Estimates, from a fitted model

# ML-estimated hardness [GPa]; ML-estimated thermal conductivity [W/(m K)]
YbGa₃Fe₂Co₃ | 6.4 11
Ti₀.₉Ga₀.₁N | 22.9 28
P₀.₀₈As₀.₉₂ | 2.19 3.6
Cr0.85Ag0.15 | 5.4 7.8
Ca2.1Y0.9 | 0.67 14
Bi₁.₂₅Sn₀.₇₅Pt | 4.51 14
SrLuTlS₃ | 2.03 1.1
Sc₀.₈₆FeB₄O₀.₁₄ | 21.2 22
Nb₂ZnN | 5.1 20
Br4Pt | 1.09 1.4
orthorhombic Y₂I₃N [Pbcn] | 2.15 1.7
Zr2Nb10Ni | 4.81 11
SbBS | 4.46 11
HfGe0.94Zr0.06O4 | 12.8 5.7
CoFe₃V₁₂ | 6.6 18
AlCu₂Rh | 4.86 73